{"compound": "Ag3SbSe3", "space_group": "P21212", "system": "Se and Ag on each other's sites, charge: 0", "method": "ML-r2SCAN+rVV10", "swap energy ΔE_swap for two nearby atoms [eV]": 1.89}
{"compound": "YScHg", "space_group": "P21/m, monoclinic", "system": "one mercury and one yttrium atom with their lattice sites swapped, charge: 0", "method": "ML-DFT (r2SCAN)", "swap energy ΔE_swap for two nearby atoms [eV]": 2.23}
{"compound": "Mn2FeAl", "space_group": "F-43m, cubic", "system": "one iron and one manganese atom with their lattice sites swapped, charge: 0", "method": "ML-DFT (r2SCAN)", "swap energy ΔE_swap for two nearby atoms [eV]": -0.16}
{"compound": "La3Al5", "space_group": "Cmcm, orthorhombic", "system": "one aluminum and one lanthanum atom with their lattice sites swapped, charge: 0", "method": "ML-DFT (r2SCAN)", "swap energy ΔE_swap for two nearby atoms [eV]": 2.18}
{"compound": "V2CuZn5", "space_group": "I4/mmm, tetragonal", "system": "one copper and one zinc atom with their lattice sites swapped, charge: 0", "method": "ML-DFT (r2SCAN)", "swap energy ΔE_swap for two nearby atoms [eV]": -0.07}
{"compound": "In4Te3", "space_group": "R-3m", "system": "In and Te on each other's sites, charge: 0", "method": "ML-r2SCAN+rVV10", "swap energy ΔE_swap for two nearby atoms [eV]": 1.07}
{"compound": "Nb2MoZn", "space_group": "P4/mmm, tetragonal", "system": "one zinc and one molybdenum atom with their lattice sites swapped, charge: 0", "method": "ML-DFT (r2SCAN)", "swap energy ΔE_swap for two nearby atoms [eV]": 1.04}
{"compound": "TlGe2Te3", "space_group": "Imm2", "system": "Ge and Tl on each other's sites, charge: 0", "method": "ML-DFT (r2SCAN)", "swap energy ΔE_swap for two nearby atoms [eV]": 0.35}
{"compound": "CrCo2Ni6", "space_group": "Fmmm", "system": "Ni and Co on each other's sites, charge: 0", "method": "ML-DFT (r2SCAN)", "swap energy ΔE_swap for two nearby atoms [eV]": -0.13}
{"compound": "NbHo3", "space_group": "Immm", "system": "Nb and Ho on each other's sites, charge: 0", "method": "ML-DFT (r2SCAN)", "swap energy ΔE_swap for two nearby atoms [eV]": 1.51}
{"compound": "Bi2GaSnTe6", "space_group": "C2/m, monoclinic", "system": "one gallium and one bismuth atom with their lattice sites swapped, charge: 0", "method": "ML-r2SCAN+rVV10", "swap energy ΔE_swap for two nearby atoms [eV]": 0.52}
{"compound": "Zn7BeTeSe7", "space_group": "P3m1, trigonal", "system": "one zinc and one tellurium atom with their lattice sites swapped, charge: 0", "method": "ML-r2SCAN+rVV10", "swap energy ΔE_swap for two nearby atoms [eV]": 4.48}
{"compound": "Au2Zn", "space_group": "Pnma, orthorhombic", "system": "one zinc and one gold atom with their lattice sites swapped, charge: 0", "method": "ML-DFT (r2SCAN)", "swap energy ΔE_swap for two nearby atoms [eV]": 0.45}
{"compound": "Ba3ScCrO6", "space_group": "R-3c, rhombohedral", "system": "one chromium and one scandium atom with their lattice sites swapped, charge: 0", "method": "ML-r2SCAN+U", "swap energy ΔE_swap for two nearby atoms [eV]": 1.55}
{"compound": "BaPd3O4", "space_group": "Pm-3n, cubic", "system": "one palladium and one barium atom with their lattice sites swapped, charge: 0", "method": "ML-DFT (r2SCAN)", "swap energy ΔE_swap for two nearby atoms [eV]": 5.19}
{"compound": "LaSn4N3", "space_group": "P63/mmc, hexagonal", "system": "one lanthanum and one tin atom with their lattice sites swapped, charge: 0", "method": "ML-DFT (r2SCAN)", "swap energy ΔE_swap for two nearby atoms [eV]": 1.25}
{"compound": "Li2ZnInSbPt", "space_group": "Amm2, orthorhombic", "system": "one platinum and one antimony atom with their lattice sites swapped, charge: 0", "method": "ML-DFT (r2SCAN)", "swap energy ΔE_swap for two nearby atoms [eV]": 1.51}
{"compound": "Ba2Hf2Ti2Bi9", "space_group": "P-6m2, hexagonal", "system": "one barium and one bismuth atom with their lattice sites swapped, charge: 0", "method": "ML-DFT (r2SCAN)", "swap energy ΔE_swap for two nearby atoms [eV]": 2.02}
{"compound": "NbCoB", "space_group": "Pnma, orthorhombic", "system": "one cobalt and one niobium atom with their lattice sites swapped, charge: 0", "method": "ML-DFT (r2SCAN)", "swap energy ΔE_swap for two nearby atoms [eV]": 2.98}
{"compound": "Sc6Ge4O17", "space_group": "P2/c, monoclinic", "system": "one germanium and one scandium atom with their lattice sites swapped, charge: 0", "method": "ML-DFT (r2SCAN)", "swap energy ΔE_swap for two nearby atoms [eV]": 1.87}
{"compound": "Y5AlN6", "space_group": "C2/m, monoclinic", "system": "one aluminum and one yttrium atom with their lattice sites swapped, charge: 0", "method": "ML-DFT (r2SCAN)", "swap energy ΔE_swap for two nearby atoms [eV]": 1.88}
{"compound": "PtSe2 (platinum diselenide)", "space_group": "R-3m, rhombohedral", "system": "one platinum and one selenium atom with their lattice sites swapped, charge: 0", "method": "ML-r2SCAN+rVV10", "swap energy ΔE_swap for two nearby atoms [eV]": 2.81}
{"compound": "CaCd2F6", "space_group": "P42/mnm, tetragonal", "system": "one cadmium and one calcium atom with their lattice sites swapped, charge: 0", "method": "ML-r2SCAN+rVV10", "swap energy ΔE_swap for two nearby atoms [eV]": 0.16}
{"compound": "SrCaYInTe4", "space_group": "P2/m, monoclinic", "system": "one indium and one yttrium atom with their lattice sites swapped, charge: 0", "method": "ML-r2SCAN+rVV10", "swap energy ΔE_swap for two nearby atoms [eV]": 0.66}